Estimates, from a fitted model

Each compound, then its ML-estimated band gap [eV]
Sn0.18W0.82S2 1.40
LiNb0.18Ta0.82O3 (R3c) 4.23
Mn0.33Zn0.67GeN2 (Pna21) 2.77
Sr0.99Ca0.01LaAlO4 5.61
HfNF 3.33
Ge0.7Sn0.3Se 1.00
Cs2NaScF6 9.21
Al0.97Ga0.03As 2.24
BaRb2O2 (P-1) 3.18
La0.95Gd0.05Zn3P3 0.41
LaAgP3.84V0.16O12 (P2_1/c) 3.44
K3NbS4 3.12
Ca3In2O5Br2 3.84
ZnSc1.4Yb0.6Se4 (Fd-3m) 1.40
Bi2Se0.75S2.25 0.91
CsSm3B6P2S19 2.88